Machine-learning estimates, not calculations

Compound & System & Theory & Remark & Result \\
\hline
monoclinic HfO2 & substitutional Nb on the Hf sublattice next to a Se atom occupying an O site & ML-predicted HSE06 & shallow levels aren't counted & transition level above valence band (+7/+5) 0.53 eV \\
theta-Al2O3 & F at an O site beside C on the O site & ML-estimated HSE06 & shallow levels aren't counted & transition level above valence band (0/-1) 4.09 eV \\